Surrogate-model predictions

bcc Nb (111)/cubic V3Ge (111) stack by ML-predicted r2SCAN+rVV10 -> work of separation 4.42 J/m²
tetragonal WB (112)/rock-salt NaI (100) stack by ML-predicted r2SCAN+rVV10 (remark: this method failed a lab check: work of separation) -> work of separation 0.72 J/m²
B20 PdGa (110)/ε-Cu15Si4 (110) stack by ML-predicted r2SCAN+rVV10 -> work of separation 2.97 J/m²
Sb(0001) on MgB-ended MgB2(10−14) (aluminium diboride structure) by ML-predicted r2SCAN+rVV10 (remark: this method has passed no lab check, and failed one on pairs that react) -> work of separation 0.91 J/m²
P6/mmm AlB2(0001) on I4/mmm Ba2ZrS4(001) by ML-predicted r2SCAN+rVV10 (remark: this method failed a lab check: work of separation) -> work of separation 0.81 J/m²
Cu(001) on Al2SiO5(001) (andalusite structure) by ML-predicted r2SCAN+rVV10 (remark: this method failed a lab check: a work of adhesion's change between two substrates) -> work of separation 0.83 J/m²
hexagonal Zr (0001)/monoclinic ZnSiO3 (110) stack by ML-predicted r2SCAN+rVV10 (remark: this method failed a lab check: work of separation) -> work of separation 2.6 J/m²
monoclinic Nb2Se (100)/monoclinic ZrSe3 (001) stack by ML-predicted r2SCAN+rVV10 (remark: this method failed a lab check: work of separation) -> work of separation 1.28 J/m²
rhombohedral LiPb (01-12)/C15 YPt2 (110) stack by ML-predicted r2SCAN+rVV10 -> work of separation 2.02 J/m²
cubic LaPt2 (111)/tetragonal La2Pd2O5 (110) stack by ML-predicted r2SCAN+rVV10 (remark: this method failed a lab check: work of separation) -> work of separation 3.02 J/m²
hexagonal MgTe (11-20)/pyrochlore La2Sn2O7 (100) stack by ML-predicted r2SCAN+rVV10 -> work of separation 1.11 J/m²
orthorhombic Nb2B3 (010)/monoclinic Pt5Se4 (001) stack by ML-predicted r2SCAN+rVV10 -> work of separation 3 J/m²
marcasite-type NiSb2 (101)/orthorhombic Nb2C (100) stack by ML-predicted r2SCAN+rVV10 -> work of separation 2.5 J/m²
L12 NbIr3 (110)/rock-salt CdO (100) stack by ML-predicted r2SCAN+rVV10 (remark: this method failed a lab check: work of separation) -> work of separation 2.29 J/m²
P63/mmc Ti3Al(10-10) on I41md NbAs(001) by ML-predicted r2SCAN+rVV10 -> work of separation 4.45 J/m²
cubic HfRu (110)/bcc Nb (111) stack by ML-predicted r2SCAN+rVV10 -> work of separation 3.85 J/m²